Estimates, from a fitted model

# ML-estimated lattice constant a [Å]; ML-estimated energy of formation [eV atom⁻¹]; ML-estimated highest phonon frequency [cm⁻¹]
RhVCoGe (Fm-3m): 5.84 -0.42 239
Cs2SrMn(PO4)2 (P-3m1, no. 164): 6.4 -2.74 1135
GeNbGaO5 (P31): 7.2 -2.26 886
AgCrZrS4 (Fd-3m): 10.1 -1.10 392
Zr4Os2O (Fd-3m): 11.5 -1.17 433
tantalum vanadium indium carbide TaVInC (P-3m1, no. 164): 3.09 -0.40 650
titanium iron oxide Ti2Fe2O7 (Fd-3m, no. 227): 7.8 -2.57 746
rubidium manganese hydride Rb2MnH9 (P-62m, no. 189): 8.9 -0.12 1948
CoH24IrC20N8F6 (P42/n): 10.6 -0.32 3439
YGa4Au (P-6m2): 4.46 -0.50 227
Cs2BaP4O12 (P4/mmm, no. 123): 8.0 -2.69 1203
sodium cesium oxide Na0.15Cs0.85O1.87 (I4/mmm, no. 139): 6.07 -0.99 1137
Mg6Zn16Ge7 (Fm-3m): 7.7 -0.13 246
Mn2.71Fe0.29Si0.5P0.5 (P6/mmm, no. 191): 5.83 -0.35 458
CoP1.4As1.6 (Im-3, no. 204): 7.8 -0.34 426
Cd12Si17(Fe4O29)2 (P-4): 8.9 -2.39 1015
SiF3 (R-3c, no. 167): 7.0 -3.02 859
LuNiPO (P4/nmm, no. 129): 3.70 -2.04 572
calcium strontium cobalt arsenide Ca0.59Sr0.41Co1.9As2 (I4/mmm, no. 139): 3.99 -0.63 283
intermetallic RbAl3 (I-4m2, no. 119): 6.4 -0.09 369
potassium cesium palladium fluoride K1.95Cs0.05PdF6 (P-3m1, no. 164): 6.25 -2.34 588
NaHBr2Cl12 (I4/mcm, no. 140): 10.3 -0.32 1060
intermetallic CrCuPd2 (P4/mmm, no. 123): 3.36 -0.15 237
Na2MgSnS4 (R3c): 7.9 -1.18 378